Surrogate-model predictions

ML-predicted r²SCAN predicts that vacancy-mediated Cu diffusion on the Zn sublattice in ZnO (zinc oxide) (P6_3mc) (wurtzite, charge state -3) has a migration barrier of 1.11 eV. estimated HSE06 gives I on O's site next to Si on Hf's site in monoclinic HfO2 (P21/c) (remark: shallow levels aren't counted) an E(5+/3+) - E_VBM of 0.58 eV. estimated HSE06 gives Se at the C position complexed with a Na interstitial defect (Se_C–Na_i) in 4H-silicon carbide a complex binding energy (energy cost of separating the pair) for p-type limit, E_F = E_v of -0.82 eV. ML-estimated r²SCAN predicts that W_i diffusion in Si2N2O (disilicon dinitride oxide) (Cmc2_1) (orthorhombic, charge state +1) has a migration barrier of 0.76 eV. estimated r²SCAN gives Si_i diffusion in InGaZnO4 (IGZO) (P2/m) (ordered crystalline, charge state +2) a migration barrier of 1.32 eV. surrogate HSE06 predicts that a C interstitial defect complexed with a Cu interstitial defect (C_i–Cu_i) in bixbyite indium oxide has a complex binding energy (energy cost of separating the pair) for C_i^0 + Cu_i^+ + e⁻ → (C_i-Cu_i)^0 of 1 eV. ML-HSE06 predicts that Ca at the Si position complexed with Re at the Si position (CaSi–ReSi) in α-quartz silica (P3_221) (remark: shallow levels aren't counted) has an E(+/0) - E_VBM of 2.16 eV. ML-estimated HSE06 gives Ta at the Ca position complexed with a H interstitial defect (Ta_Ca–H_i) in cubic calcium fluoride (remark: shallow levels aren't counted) an E(+/0) - E_VBM of 5.97 eV. ML-estimated HSE06 predicts that a H interstitial defect complexed with a Ni interstitial defect (H_i–Ni_i) in zinc-blende ZnS (F-43m) has a complex binding energy (energy cost of separating the pair) for n-type limit, E_F = E_c of 0.47 eV. estimated HSE06 gives In on Zr's site next to Si on Hf's site in HfZrO4 (Pc) (an ordered alloy) (remark: shallow levels aren't counted) an acceptor ionization energy (0/−) of 1.13 eV. estimated HSE06 predicts that a C interstitial defect complexed with a vanadium interstitial defect in diamond cubic silicon (Fd-3m) (remark: shallow levels aren't counted) has an acceptor ionization energy (0/−) of 1.06 eV. estimated HSE06 gives Ge on Ga's site next to interstitial Li in wurtzite GaN (P63mc) a complex binding energy (energy cost of separating the pair) for neutral defects of -0.47 eV. ML-estimated HSE06 predicts that Se at the P position complexed with a Fe interstitial defect (Se_P–Fe_i) in cubic gallium phosphide (remark: shallow levels aren't counted) has an E(2+/+) - E_VBM of 0.64 eV. ML-estimated HSE06 predicts that a vacancy of Cd next to interstitial Cu in zinc-blende CdTe (F-43m) has a complex binding energy (energy cost of separating the pair) for V_Cd^0 + Cu_i^+ → (V_Cd-Cu_i)^+ of 0.42 eV. estimated HSE06 gives F at the O position complexed with a K interstitial defect (F_O–K_i) in cubic yttrium oxide a complex binding energy (energy cost of separating the pair) for E_F = E_v + E_g/2 of -0.22 eV. ML-HSE06 predicts that a defect pair of a hydrogen interstitial defect and a copper dopant on a boron site in c-boron monoarsenide (remark: shallow levels aren't counted) has an acceptor ionization energy (0/−) of 0.64 eV.